Machine-learning estimates, not calculations

ML-estimated HSE06 hybrid DFT predicts that a nearest-neighbor Ca_Sc–Ni_i pair in cubic Sc2O3 [Ia-3] has an E_b (neutral defects, positive = bound) of 3.43 eV.

ML-HSE06 hybrid DFT predicts that a nearest-neighbor Ti_Ga–Zn_Ga pair in GaP (remark: shallow levels aren't counted) has an E(-1/0) - E_VBM of 1.35 eV.

ML-estimated r2SCAN meta-GGA gives W_i diffusion in wurtzite BeO [P63mc] (2+ charge state) a migration barrier of 2.4 eV.

ML-estimated HSE06 hybrid DFT predicts that a nearest-neighbor Fe_Hf–In_Hf pair in baddeleyite-type HfO2 has an E_b (Fe_Hf^{•} + In_Hf′ ⇌ (Fe_Hf-In_Hf)^{×}, positive = bound) of 0.39 eV.

ML-estimated HSE06 hybrid DFT gives a nearest-neighbor F_i–Fe_i pair in α-quartz SiO2 [P3221] an E_b (neutral defects, positive = bound) of 3.91 eV.

ML-predicted HSE06 hybrid DFT gives a nearest-neighbor Al_Si–Te_Si pair in 4H-SiC [P63mc] an E_b (Fermi level at the conduction band minimum, positive = bound) of 0.16 eV.

ML-HSE06 hybrid DFT predicts that a nearest-neighbor Pt_Ge–Be_i pair in Ge (remark: shallow levels aren't counted) has an E_CBM - E(-1/0) of 0.12 eV.

surrogate HSE06 hybrid DFT predicts that interstitial Cr next to interstitial H in β-Ga2O3 [C2/m] (remark: shallow levels aren't counted) has an E(+3/+4) - E_VBM of 1.01 eV.